A fitted model's guesses for materials that may not exist (not simulated directly):

Formula	Symmetry	Case	Method	Remark	Result
Ag3BO3	P21/c	Zn on Ag's site, in the growth that favours it most	ML-r2SCAN with HSE06 band edges	further charges may be stable	formation energy ΔE_f with the Fermi level at the center of the bandgap 1.11 eV
K2Li2PaS4	C2/m	Li on Pa's site, in the growth that favours it most	ML-r2SCAN with HSE06 band edges	further charges may be stable	formation energy ΔE_f with the Fermi level at the center of the bandgap 1.21 eV
ScNbO4	P21/c	Sc on Nb's site, in the growth that favours it most	ML-r2SCAN with HSE06 band edges	further charges may be stable	formation energy ΔE_f with the Fermi level at the center of the bandgap 0.32 eV
Al3GaN4	P-43m, #215	N-on-Al antisite defect, optimal growth conditions for forming the defect	ML-r2SCAN with HSE06 band edges	further charges may be stable	formation energy ΔE_f with the Fermi level at the center of the bandgap 8.51 eV
Er3LaS6	P21/m, #11	P substitutional on S, optimal growth conditions for forming the defect	ML-r2SCAN with HSE06 band edges	further charges may be stable	formation energy ΔE_f with the Fermi level at the center of the bandgap 1.22 eV
ZnSiAs2	I-42d, #122	As self-interstitial, optimal growth conditions for forming the defect	ML-r2SCAN with HSE06 band edges	further charges may be stable	formation energy ΔE_f with the Fermi level at the center of the bandgap 3.50 eV
SiC	P63mc, #186	Bi substitutional on Si, optimal growth conditions for forming the defect	ML-r2SCAN with HSE06 band edges	further charges may be stable	formation energy ΔE_f with the Fermi level at the center of the bandgap 5.20 eV
Ga3InO6	P-1, #2	Mg substitutional on Ga	an ML model of the study of a defect (r2SCAN, against HSE06's band edges, with one trapped carrier's self-interaction removed)	further charges may be stable	mid-gap defect formation energy in the most favourable chemical-potential limit 1.19 eV